| crystal | symmetry | functional | result |
|---|---|---|---|
| Cs₂NaAlP₂ | Ibam | ML-r2SCAN+rVV10 | formation energy -0.73 eV atom⁻¹ |
| Mn₃Pa₂O₈ | C2/m | ML-r2SCAN and HSE06 | ε(0) 17.3 |